Learned estimates of DFT results for known or invented materials (not calculations):

* P4/mmm MnPt(110) on I-42d CuGaSe2(110): ML-r²SCAN+rVV10 (remark: this method failed a lab check) work of separation 1.71 J/m²
* hexagonal NiSb (101̄0) on spinel ZnCr₂O₄ (111): ML-r²SCAN+rVV10 (remark: this method failed a lab check) work of separation 1.08 J/m²
* C15 PrMg₂ (100) on tetragonal Nb₃Si (100): ML-r²SCAN+rVV10 (remark: this method failed a lab check) work of separation 2.76 J/m²
* antiperovskite Sr₃BiN (110) on cubic ScPt₃ (110): ML-r²SCAN+rVV10 (remark: this method failed a lab check) work of separation 2.30 J/m²
* B2 HoRh (110) on monoclinic Ta₆S (001): ML-r²SCAN+rVV10 (remark: this method failed a lab check) work of separation 3.40 J/m²
* F-43m ZnSe(110) on R-3 Zn2SiO4(11-20): ML-r²SCAN+rVV10 (remark: this method failed a lab check) work of separation 0.77 J/m²
* hexagonal Sr (0001) on tetragonal TiAl₃ (112): ML-r²SCAN+rVV10 (remark: this method failed a lab check) work of separation 1.57 J/m²
* cubic Ir (111) on cubic Sc₂O₃ (100): ML-r²SCAN+rVV10 (remark: this method failed a lab check) work of separation 1.38 J/m²
* orthorhombic Ca₂Ge (011) on orthorhombic YAlO₃ (001), coincidence cell 2: ML-r²SCAN+rVV10 (remark: this method failed a lab check) work of separation 1.48 J/m²
* Fm-3m LiI(110) on P63mc CdSe(10-10): ML-r²SCAN+rVV10 (remark: this method failed a lab check) work of separation 0.37 J/m²
* Fd-3m PrPt2(100) on P63mc CdSe(11-20): ML-r²SCAN+rVV10 (remark: this method failed a lab check) work of separation 1.59 J/m²
* tetragonal W₂B (211) on rhombohedral Al₂O₃ (011̄2): ML-r²SCAN+rVV10 (remark: this method failed a lab check) work of separation 1.80 J/m²
* bcc Li (110) on cubic TiN (100): ML-r²SCAN+rVV10 (remark: this method failed a lab check) work of separation 1.40 J/m²
* rock-salt PaN (111) on hexagonal PtSn (101̄0): ML-r²SCAN+rVV10 (remark: this method failed a lab check) work of separation 2.78 J/m²
* trigonal CaO₂H₂ (0001) on cubic Si (110), coincidence cell 2: ML-r²SCAN+rVV10 (remark: this method failed a lab check) work of separation 0.23 J/m²
* hexagonal VB₂ (101̄1) on tetragonal TiAl (101): ML-r²SCAN+rVV10 (remark: this method failed a lab check) work of separation 3.97 J/m²